Surrogate-model predictions

beta-Si3N4 [P63/m], Ga on Si's site next to O on N's site
functional: surrogate HSE06
remark: shallow levels aren't counted
transition level above valence band (0/-2): 4.66 eV